1. 2L-SO2: ML-r²SCAN+rVV10 (remark: this method failed a lab check) work of separation 0.193 J/m²
2. 2L-ZnI2: ML-r²SCAN+rVV10 (remark: this method failed a lab check) work of separation 0.189 J/m²
3. 2L-CoNbGe4: ML-r²SCAN+rVV10 (remark: this method failed a lab check) work of separation 0.428 J/m²
4. 2L-La2Br5: ML-r²SCAN+rVV10 (remark: this method failed a lab check) work of separation 0.232 J/m²
5. bilayer SrB2Se6: ML-r²SCAN+rVV10 (remark: this method failed a lab check) work of separation 0.353 J/m²
6. 2L-HfTeSe4: ML-r²SCAN+rVV10 (remark: this method failed a lab check) work of separation 0.276 J/m²
7. bilayer MgAsSe3: ML-r²SCAN+rVV10 (remark: this method failed a lab check) work of separation 0.242 J/m²
8. bilayer CoSb2O3I2: ML-r²SCAN+rVV10 (remark: this method failed a lab check) work of separation 0.248 J/m²